Estimated by a model fitted to DFT

With ML-r2SCAN, we obtain for P atom at an interstitial site carrying total charge -1 in 3C-SiC a hopping barrier for long-range diffusion of 1.61 eV. Calculations on the nearest-neighbour configuration of a single F atom replacing O and La occupying one Hf site in monoclinic HfO2 in P21/c with estimated HSE06 yield a Fermi-level-dependent binding energy at mid-gap of 0.56 eV. With ML-predicted r2SCAN, we obtain for W(i)^+6 in Al2O3 (corundum) a long-range migration barrier of 5.02 eV. With ML-predicted HSE06, we obtain for Fe on Zr's site next to interstitial O in Hf0.5Zr0.5O2 in hafnia's polar orthorhombic form, with Hf and Zr in alternate (001) planes (remark: shallow levels aren't counted) a location of ε(+3/+2) above the valence band edge of 0.44 eV. Calculations on the interstitial Cr atom in charge state 0 in Si in Fd-3m (diamond-cubic) with ML-r2SCAN yield a migration enthalpy of 1 eV. Calculations on a single Zn atom replacing Ga with Sc substituting for Ga as its nearest neighbour in monoclinic Ga2O3 with surrogate HSE06 yield a complex binding energy for total charge 0 of 0.06 eV. Calculations on the V_Ga-Li_i complex in wurtzite GaN with ML-estimated HSE06 yield a binding energy (positive if they attract) (v_Ga(-1) + Li_i(+1) → v_Ga–Li_i(0)) of 1.84 eV. With ML-HSE06, we obtain for calcium substituting for zirconium next to iron at a zirconium site in monoclinic ZrO2 in P21/c a binding energy of the complex formed via Ca_Zr(-2) + Fe_Zr(0) → Ca_Zr–Fe_Zr(-2) of 0.39 eV. Calculations on In on B's site next to interstitial Be in BN in F-43m with ML-estimated HSE06 (remark: shallow levels aren't counted) yield a transition level above valence band (+2/0) of 3.95 eV. With surrogate HSE06, we obtain for the As_O substitutional defect as a nearest neighbour of Ga occupying one Sn site in rutile SnO2 (remark: shallow levels aren't counted) a CBM-referenced depth of ε(+5/+4) of 2.83 eV. Calculations on Bi on the C sublattice directly beside one S atom in place of a host C atom in diamond (C) with ML-HSE06 (remark: shallow levels aren't counted) yield a ε(+1/0) referenced to the valence band edge of 3.59 eV. With surrogate HSE06, we obtain for Na on Ge's site next to interstitial Li in rutile GeO2 (remark: shallow levels aren't counted) a thermodynamic charge transition level (+2/+1) from the valence band of 0.13 eV. Calculations on a complex of the C_i defect and Sc substituting for Mg at nearest-neighbour separation in MgO in Fm-3m with ML-predicted HSE06 yield a binding energy (positive if they attract) (Fermi level at the valence band's top) of -2.07 eV. With surrogate HSE06, we obtain for a nearest-neighbor pair of Pd on the Ge site and a Bi_Ge substitution in diamond-cubic Ge in Fd-3m a neutral complex dissociation energy of 0.86 eV. Calculations on O on N's site next to interstitial Co in wurtzite AlN with ML-predicted HSE06 (remark: shallow levels aren't counted) yield a +1/0 ionization level above the VBM of 4.07 eV. With estimated HSE06, we obtain for Ga on O's site next to a vacancy of Y in cubic Y2O3 in Ia-3 a binding energy with pair and constituents neutral of 8.2 eV.